amorphous germanium-antimony-tellurium-selenium (17 at.% Ge, 3 at.% Sb, 62 at.% Te and 18 at.% Se) | ML-r²SCAN+D3 (remark: a learned potential made the glass) | formation energy: 0.02 eV/atom